# Output of a DFT surrogate for real and hypothetical materials

Q: What does an ML model of a dielectric-dependent hybrid + SOC give for β-Al1.25In0.25Ga0.5O3/β-Al0.25Ga1.75O3 on β-In0.5Ga1.5O3(001) (remark: this method failed a lab check)?
A: The barrier height for holes going from β-Al₁.₂₅In₀.₂₅Ga₀.₅O₃ to β-Al₀.₂₅Ga₁.₇₅O₃ is -0.23 eV.

Q: What does ML-r²SCAN give for GaGeY (No. 194)?
A: The bulk resistivity at room temperature is 40.0 uOhm cm.

Q: What does ML-r²SCAN give for CdNd₄Pt₄Zn (No. 47) (remark: 4f levels left out)?
A: The predicted band gap is 0.00 eV.

Q: What does ML-r²SCAN give for LaRh6GeAs3 (P-6m2)?
A: The plasma frequency is 3.05 eV.

Q: What does ML-r²SCAN give for Ir₉Sr (No. 2)?
A: The bulk modulus is 244 GPa.

Q: What does ML-r²SCAN give for the InPd₆Sb₂(101̄0) surface (No. 189)?
A: The work function is 4.63 eV.

Q: What does ML-r2SCAN+rVV10 give for C₂₈H₃₂O₄S₂ (No. 2)?
A: The hole effective mass is 9.2 m_e.

Q: What does ML-r2SCAN+rVV10 give for double-layer AsSe (remark: this method failed a lab check)?
A: The work of adhesion (Wad) is 0.300 J/m².

Q: What does ML-r²SCAN give for a Ti₃Tc gate electrode on HfO₂ (remark: a learned potential made the glass)?
A: The unrelaxed work of separation is 3.75 J/m².

Q: What does ML-r2SCAN+rVV10 give for Tl(0001) on TiC(110) (rock salt structure) (remark: this method failed a lab check)?
A: The separation work is 1.89 J/m².

Task: estimate the ML-r²SCAN result for Al₃Ta₄ (No. 191).
Answer: shear modulus 110 GPa

Q: What does ML-r2SCAN+rVV10 with HSE06 band edges give for Ti-terminated PbTiO₃(100) with a K(110) overlayer?
A: The n-type SBH is 0.15 eV.